Approximate values: calculated results with some random noise added.

Within the approximate r²SCAN approximation, the E_seg (relative to bulk In₀.₅Al₀.₅P) for an interstitial fluorine atom at the interface of In₀.₅Al₀.₅P grown on (001)-oriented In₀.₅Ga₀.₅P (2D concentration of 0.78×10¹⁴ atoms per cm²) takes the value about -0.1 eV.
Modelling antimony sitting on arsenic or phosphorus sites where the In₀.₅Ga₀.₅P layer meets the underlying GaAs(001) (2D concentration of 1.56×10¹⁴ atoms per cm²) with approximate HSE, one finds that the E_seg (relative to bulk GaAs) is 0.01 eV.
Turning to interfacial N-site Sb in the In₀.₂₅Ga₀.₇₅N/GaN(0001) heterostructure (2D concentration of 2.85×10¹⁴ atoms per cm²), the approximate r²SCAN E_seg (relative to bulk In₀.₂₅Ga₀.₇₅N) amounts to about -0.12 eV.
The table lists the approximate HSE E_seg (relative to bulk In₀.₅Ga₀.₅P) for magnesium sitting on gallium or indium sites where the In₀.₅Ga₀.₅P layer meets the underlying GaAs(001) (2D concentration of 1.56×10¹⁴ atoms per cm²) as -0.2 eV.
Based on approximate HSE, the E_seg (relative to bulk InP) for an interstitial hydrogen atom at the interface of In₀.₅Ga₀.₅As grown on (001)-oriented InP (2D concentration of 1.43×10¹⁴ atoms per cm²) is estimated at -0.03 eV.
At the approximate HSE level, the interfacial segregation energy (Ge bulk reference) for Sb_Ge or Sb_Si at the Ge/Si(111) interface (2D concentration of 1.95×10¹⁴ atoms per cm²) is about -0.2 eV.
We report the approximate r²SCAN interfacial segregation energy (Si bulk reference) for Te_Ge or Te_Si at the Ge/Si(110) interface (2D concentration of 0.8×10¹⁴ atoms per cm²) as about -0.11 eV.
